| compound | theory | remark | formation energy [eV per atom] |
|---|---|---|---|
| amorphous B0.61Mg0.22Y0.17O1.39 | ML-r2SCAN+rVV10 | a learned potential made the glass | -2.9 |